Estimates, from a fitted model

For each compound: ML-estimated a-axis lattice constant [nm]; ML-estimated coefficient of thermal expansion [ppm/K]
GeAu$_3$ (Pm$\bar{3}$m, no. 221) 0.5136 18.9
BaH2N2 (P-3m1) 0.4631 18.3
hexagonal Cs<sub>6</sub>ZnS<sub>4</sub> (P6<sub>3</sub>mc) 1.021 30.0
PrMn2SiGe (I4/mmm) 0.4079 13.9
KCoSb0.7Sn0.3 (F-43m) 0.5628 24.9
ZnMnF$_6$ (R$\bar{3}$, no. 148) 0.4986 18.5
Ta$_{0.28}$Hf$_{0.72}$C (Fm$\bar{3}$m, no. 225) 0.4549 7.4
CdAs$_2$O$_4$ (I4$_1$/amd, no. 141) 0.980 13.3
Ho3Sc1.9Ga0.1Al3O12 (Ia-3d) 1.244 7.6
V0.0103Ta1.0197Se2 (P-6m2) 0.3395 11.1
Yb$_2$FeSe$_4$ (Fd$\bar{3}$m, no. 227) 1.119 9.6
Pd$_2$InGd$_2$ (P4/mbm, no. 127) 0.756 14.0
VHoBa$_2$O$_6$ (Fm$\bar{3}$m, no. 225) 0.859 8.0
InNi$_2$Sc$_5$ (I4/mcm, no. 140) 0.885 13.5
Ni2Bi (P4/nmm) 0.4388 14.6
Sr$_{12}$Ge$_{17}$B$_8$O$_{58}$ (P$\bar{4}$, no. 81) 0.899 9.0
GaHo$_7$ (I4/mmm, no. 139) 0.750 10.8
NiCu$_6$Y$_4$Si$_6$ (Im$\bar{3}$m, no. 229) 0.744 13.1
Na$_2$GeH$_6$O$_6$ (R$\bar{3}$, no. 148) 0.805 21.6
Mn$_4$Tm$_{11}$ (Fm$\bar{3}$m, no. 225) 0.894 13.6
RbAl7 (R-3m) 0.639 19.4
Rh$_{0.1}$Ru$_{0.9}$ (P6$_3$/mmc, no. 194) 0.3959 7.0
VTaAg$_6$S$_8$ (P$\bar{4}$m2, no. 115) 0.748 13.5
SnGa$_5$Pr$_3$O$_{14}$ (P321, no. 150) 0.854 8.1